## Ge2S3Sc6Se in C2/m
ML-r²SCAN+rVV10 results
average sound speed v_avg: 4.20 km s⁻¹

## Sc6Ag2O in P21/c
ML-r2SCAN results
average sound speed v_avg: 3.33 km s⁻¹

## Cu5InGa in P4/mmm
ML-r2SCAN results
average sound speed v_avg: 2.19 km s⁻¹

## PPtPu in I4/mmm
ML-r2SCAN results
average sound speed v_avg: 2.19 km s⁻¹

## Br2MoSe4Te2W3 in I-42d
ML-r²SCAN+rVV10 results
average sound speed v_avg: 2.08 km s⁻¹

## IrSn8Zn in Cmm2
ML-r2SCAN results
average sound speed v_avg: 2.03 km s⁻¹

## Ca8N2Pt in C2/m
ML-r²SCAN+rVV10 results
average sound speed v_avg: 2.37 km s⁻¹

## Y6C2O3N in C2/m
ML-r2SCAN results
average sound speed v_avg: 4.78 km s⁻¹

## Mg2Ni4ScZr in R-3m
ML-r2SCAN results
average sound speed v_avg: 3.20 km s⁻¹

## Ga2NbPd in P4/mmm
ML-r2SCAN results
average sound speed v_avg: 2.84 km s⁻¹

## AgCuRuO4 in Imma
ML-r2SCAN results
average sound speed v_avg: 2.34 km s⁻¹

## La2CuCaAl6 in P4mm
ML-r2SCAN results
average sound speed v_avg: 3.62 km s⁻¹

## Cu3Ni in Im-3
ML-r2SCAN results
average sound speed v_avg: 2.98 km s⁻¹

## Zr12Cr2NiAgTe5 in I-43m
ML-r2SCAN results
average sound speed v_avg: 2.96 km s⁻¹

## Ag2SeTe3 in P-43m
ML-r²SCAN+rVV10 results
average sound speed v_avg: 1.25 km s⁻¹

## MgO12Ta4V in P1
ML-r²SCAN+U results
average sound speed v_avg: 3.52 km s⁻¹

## AuBaO2 in C2/m
ML-r2SCAN results
average sound speed v_avg: 1.97 km s⁻¹

## Y2Rh3CuSi4 in P-4m2
ML-r2SCAN results
average sound speed v_avg: 2.92 km s⁻¹

## ScZr2C2N in Immm
ML-r2SCAN results
average sound speed v_avg: 5.92 km s⁻¹

## AsSeZr2 in R3m
ML-r2SCAN results
average sound speed v_avg: 3.15 km s⁻¹

## HoCr4Al8 in I4/mmm
ML-r2SCAN results
average sound speed v_avg: 4.72 km s⁻¹

## As4Mn3O14 in P-1
ML-r²SCAN+U results
average sound speed v_avg: 3.25 km s⁻¹

## Al2K3Nb3O12 in P31m
ML-r2SCAN results
average sound speed v_avg: 4.36 km s⁻¹

## CuGaSe4Si in I-4
ML-r2SCAN results
average sound speed v_avg: 2.65 km s⁻¹

## IrPd3Sc6Zn4Zr2 in P-6m2
ML-r2SCAN results
average sound speed v_avg: 2.37 km s⁻¹

## Cd3Al2As4 in C2/c
ML-r²SCAN+rVV10 results
average sound speed v_avg: 2.55 km s⁻¹

## ScNbFe3Ni in R3m
ML-r2SCAN results
average sound speed v_avg: 3.49 km s⁻¹

## AuBZn4 in C2/m
ML-r2SCAN results
average sound speed v_avg: 2.19 km s⁻¹

## OPtSc3 in Cmcm
ML-r2SCAN results
average sound speed v_avg: 3.12 km s⁻¹

## Co2NiBiN in P4/mmm
ML-r2SCAN results
average sound speed v_avg: 2.76 km s⁻¹

## O12Po4SrYb2 in P-1
ML-r2SCAN results
average sound speed v_avg: 2.44 km s⁻¹

## Pt2Sc3 in P-3m1
ML-r2SCAN results
average sound speed v_avg: 2.63 km s⁻¹